Q: What does ML-r2SCAN+rVV10 give for Fr2Sc2ZrSe6 (C2/m)?
A: The CBM effective mass is 0.8 m0.

Q: What does ML-r2SCAN+U give for Cd<sub>2</sub>BiFeO<sub>6</sub> (P2<sub>1</sub>/m)?
A: The CBM effective mass is 0.27 m0.

Task: estimate the ML-r2SCAN+rVV10 result for Rb<sub>2</sub>HfTe<sub>3</sub> (I-43m).
Answer: CBM effective mass 0.9 m0

Q: What does ML-r²SCAN give for AgPdWO<sub>6</sub> (C2/c)?
A: The CBM effective mass is 2.0 m0.

Task: estimate the ML-r²SCAN result for Ba<sub>3</sub>Sn<sub>3</sub>B<sub>6</sub>Te<sub>2</sub>O<sub>24</sub> (P-1).
Answer: CBM effective mass 0.7 m0

Task: estimate the ML-r²SCAN result for Fr2RbInF6 (P312).
Answer: CBM effective mass 0.5 m0

Q: What does ML-r2SCAN+rVV10 give for CsKLiSb (P21/m)?
A: The CBM effective mass is 0.24 m0.

Q: What does ML-r²SCAN give for KRbSc<sub>2</sub>Cu<sub>2</sub>F<sub>12</sub> (P-31c)?
A: The CBM effective mass is 41 m0.

Task: estimate the ML-r2SCAN+rVV10 result for CdAl<sub>2</sub>GeAs<sub>4</sub> (I-4).
Answer: CBM effective mass 0.16 m0

Q: What does ML-r²SCAN give for Rb4Re2O9 (Aea2)?
A: The CBM effective mass is 8 m0.

Task: estimate the ML-r²SCAN result for Cs4NiPtAs4 (C2/m).
Answer: CBM effective mass 1.2 m0

Q: What does ML-r²SCAN give for ZnAlF5 (C2/c)?
A: The CBM effective mass is 0.5 m0.